Estimates for ideal, clean interfaces

Task: estimate the ML-predicted r2SCAN+rVV10 result for P42/nmc HfO2(100) on R-3c GaF3(01-12).
Answer: work of separation 0.88 J m-2

Task: estimate the ML-predicted r2SCAN+rVV10 result for a Ba₂PbO₄ (110)/HfSiO₄ (100) stack.
Answer: work of separation 1.63 J m-2

Task: estimate the ML-predicted r2SCAN+rVV10 result for a Ta₂C (011̄1)/Li₂O (111) stack (remark: this method failed a lab check: work of separation).
Answer: work of separation 1.35 J m-2

Q: What does ML-predicted r2SCAN+rVV10 give for a Nb₂Se₃ (101̄)/NbGa₃ (101) stack?
A: The work of separation is 1.04 J m-2.

Q: What does ML-predicted r2SCAN+rVV10 give for an Ag₂F (101̄0)/Hf₅Al₃N (101̄0) stack?
A: The work of separation is 3.17 J m-2.

Task: estimate the ML-predicted r2SCAN+rVV10 result for a V₈N (100)/LuNiSb (110) stack (remark: this method failed a lab check: work of separation).
Answer: work of separation 3.63 J m-2

Task: estimate the ML-predicted r2SCAN+rVV10 result for a Ru (0001)/SrMoO₄ (001) stack (remark: this method failed a lab check: a work of adhesion's change between two substrates).
Answer: work of separation 0.99 J m-2

Task: estimate the ML-predicted r2SCAN+rVV10 result for an Ag₃PS₄ (100)/BiPO₄ (101̄0) stack.
Answer: work of separation 0.33 J m-2

Q: What does ML-predicted r2SCAN+rVV10 give for Pm-3m YPd3(100) on P4mm BaTiO3(100) (remark: this method failed a lab check: work of separation)?
A: The work of separation is 2.99 J m-2.

Q: What does ML-predicted r2SCAN+rVV10 give for a GaSb (111)B/Ag₂BaS₂ (0001) stack?
A: The work of separation is 0.96 J m-2.

Q: What does ML-predicted r2SCAN+rVV10 give for a PdSb₂ (111)/TiH₂ (101) stack?
A: The work of separation is 1.62 J m-2.

Q: What does ML-predicted r2SCAN+rVV10 give for a Re (0001)/SrNbO₃ (010) stack?
A: The work of separation is 2.64 J m-2.